Approximate values from a learned model for real and hypothetical materials (not simulated directly)

Sr2NiZn3 (Pmm2) by ML-r²SCAN => real dielectric function ε_1(633 nm) -9.9
Ba12Sr3Zn5Rh (Cmcm) by ML-r²SCAN => real dielectric function ε_1(633 nm) -5.7
Ca3Eu3ScGa5Rh8 (P1) by ML-r²SCAN => real dielectric function ε_1(633 nm) -2.0
tetragonal Pd4 Pt5 V4 (I4/m) by ML-r²SCAN => real dielectric function ε_1(633 nm) -2.3
rhombohedral Co2 Sn2 Sr4 Ta5 (R3) by ML-r²SCAN => real dielectric function ε_1(633 nm) 4.3
orthorhombic Ag1 Ca1 Sr1 Te3 (Cmcm) by ML-r2SCAN+rVV10 => real dielectric function ε_1(633 nm) 2.7
tetragonal Ca1 Mg1 Rh2 (P4/mmm) by ML-r²SCAN => real dielectric function ε_1(633 nm) -6.9
cubic Ag1 La1 Mg1 Zn1 (F-43m) by ML-r²SCAN => real dielectric function ε_1(633 nm) -8.8
tetragonal Ru3 Ti1 V2 (P4/mmm) by ML-r²SCAN => real dielectric function ε_1(633 nm) 16.1
orthorhombic Hf11 Mg1 Mo4 P5 Zr1 (Cmmm) by ML-r²SCAN => real dielectric function ε_1(633 nm) 4.2
hexagonal C2 Ga1 Ho4 Sn1 (P-6m2) by ML-r²SCAN => real dielectric function ε_1(633 nm) -1.7
rhombohedral Mg3 Pd3 Zn2 (R3m) by ML-r²SCAN => real dielectric function ε_1(633 nm) -13.1